Formula  Symmetry  Case  Theory  Remark  Result
P63mc ZnO(11-20) on Fdd2 PdF4(100)  -  -  ML-r2SCAN+rVV10 with HSE06 band edges  -  band offset VBM(ZnO) − VBM(PdF4) 1.0 eV
YSe (yttrium selenide)  P-3m1  neutral V_Y, Y-rich  ML-r2SCAN+rVV10  -  defect formation enthalpy ΔHf 0.8 eV
body-centered cubic Ta  -  single rhodium impurity atom  ML-DFT-r2SCAN  -  dissolution energy from the elemental solute -1.5 eV
a-Si0.54Al0.32Ca0.14O1.7  -  -  ML-r2SCAN+rVV10  a learned potential made the glass  formation energy per atom -3.1 eV per atom